However they are worded, all statements below give machine-learned estimates of the named method's results, not calculations or measurements. Some random noise has been added.

The work of separation (relaxed, with the impurity staying on whichever surface gives the lower energy) obtained with estimated r²SCAN+rVV10 for Y-ended YB<sub>2</sub>(11-21) (aluminium diboride structure) covered first with 0.54 ML of H and then with RuAl(110) (remark: this method has passed no lab check, and failed one on pairs that react) is 2.13 J/m^2.
For the relaxed separation work (lower of the values for leaving the impurity on the film or on the substrate) of Sn(100) bonded to SnO<sub>2</sub>(101) (rutile structure) with 1.25 ML of Cl in between (remark: this method failed a lab check: a work of adhesion's change between two substrates), estimated r²SCAN+rVV10 yields 0.6 J/m^2.
The predicted relaxed work of separation (cost per unit area of detaching the film, with the impurity on the more favourable face) for the Pb(001)/RhSi(110) (FeSi structure) stack with Cl at 0.81 monolayer coverage between the layers (remark: this method has passed no lab check, and failed one on pairs that react), using estimated r²SCAN+rVV10, is 0.6 J/m^2.
Evaluating the relaxed separation work for a layer of V(110) on a substrate of LaInO<sub>3</sub>(100) (orthorhombic perovskite structure) with 1.4e15 atoms/cm² of H sandwiched between them (remark: this method failed a lab check: a work of adhesion's change between two substrates) with estimated r²SCAN+rVV10 gives 1.6 J/m^2.
Based on estimated DFT-r2SCAN, the relaxed separation work for Os(0001)/Nb<sub>2</sub>O<sub>5</sub>(111) (B-type pentoxide structure) with Zr at a dose of 7.9e14 cm^-2 between film and substrate (remark: not checked against measurements) is estimated at about 3.0 J/m^2.
If you need the relaxed separation work for an interface holding H at 1 monolayer coverage between W(110) and TiC(110) (rock salt structure) (remark: this method has passed no lab check, and failed one on pairs that react), estimated r²SCAN+rVV10 gives about 2.5 J/m^2.
The relaxed separation work that estimated DFT-r2SCAN assigns to the Pt(001)/WO<sub>3</sub>(001) (monoclinic tungsten trioxide structure) junction incorporating a sheet density of 2.8e14 N atoms per cm² (remark: not checked against measurements) is 0.2 J/m^2.
For the work of separation for a film of K(110) on Sc-ended ScB<sub>2</sub>(0001) (aluminium diboride structure) with an amount of N equivalent to 1/2 ML at the interface (remark: not checked against measurements), the estimated DFT-r2SCAN value is 0.85 J/m^2.
For the Cr(110)/Ta<sub>2</sub>C(0001) (anti-CdI2 structure) interface with 0.19 ML of H (remark: this method has passed no lab check, and failed one on pairs that react), the estimated r²SCAN+rVV10 relaxed work of separation (impurity left on the energetically preferred surface) is about 4.9 J/m^2.
For the interfacial work of separation for the Ag(111)/MoB<sub>2</sub>(01-12) (rhombohedral MoB<sub>2</sub> structure) interface after the addition of F at 5.8 atoms per nm² (remark: not checked against measurements), the estimated DFT-r2SCAN value is about 0.4 J/m^2.
For a layer of Cu(111) on a substrate of Ru-ended RuSi(111) (caesium chloride structure) with 11.7 atoms of N per square nanometre sandwiched between them (remark: not checked against measurements), the interfacial work of separation at the estimated DFT-r2SCAN level of theory is 0.53 J/m^2.
For the interfacial work of separation (both surfaces relaxed, impurity retained by the one that binds it more strongly) of Rh(111) on Ga<sub>2</sub>O<sub>3</sub>(010) (β-gallia structure) with 8.7e14 atoms/cm² of H trapped beneath the film (remark: this method failed a lab check: a work of adhesion's change between two substrates), estimated r²SCAN+rVV10 yields 1.5 J/m^2.
If estimated r²SCAN+rVV10 is used for Au(001) on TaB(101) (CrB structure) with an amount of S equivalent to 0.56 ML between them (remark: this method has passed no lab check, and failed one on pairs that react), the resulting relaxed separation work is 0.7 J/m^2.
Question: For Al-ended LiAlO<sub>2</sub>(101) (γ-LiAlO2 structure) covered first with O at an areal density of 3.6 nm^-2 and then with Fe(110) (remark: this method failed a lab check: a work of adhesion's change between two substrates), what is the work of separation (relaxed, with the impurity staying on whichever surface gives the lower energy) in estimated r²SCAN+rVV10? Answer: 1.8 J/m^2.
Here the film-substrate work of separation (including relaxation, with the impurity remaining on the surface where it is more stable) for Sr<sub>2</sub>TiO<sub>4</sub>(001) (K2NiF4 structure) coated with CuZn(110), with O at a coverage of 1/3 ML at the boundary (remark: this method failed a lab check: a work of adhesion's change between two substrates) is given by estimated r²SCAN+rVV10 as about 1.0 J/m^2.
The work of adhesion (energy per area to part the interface into relaxed surfaces, leaving the impurity where the energy is lower) for Al(111) on Ti-ended TiB<sub>2</sub>(0001) (aluminium diboride structure) with N at 9.0 atoms per nm² where the two meet (remark: this method has passed no lab check, and failed one on pairs that react), according to estimated r²SCAN+rVV10, is about 2.83 J/m^2.
Turning to Rh(001) bonded to HfO<sub>2</sub>(001) (tetragonal zirconia structure) with O at an areal density of 7.9 nm^-2 in between (remark: this method failed a lab check: a work of adhesion's change between two substrates), the estimated r²SCAN+rVV10 film-substrate work of separation (including relaxation, with the impurity remaining on the surface where it is more stable) amounts to 1.6 J/m^2.
The relaxed work of adhesion that estimated DFT-r2SCAN assigns to the Pt(111)/SrMoO<sub>4</sub>(001) (scheelite structure) stack with Ti at an areal density of 4.6 nm^-2 between the layers (remark: not checked against measurements) is 1.5 J/m^2.
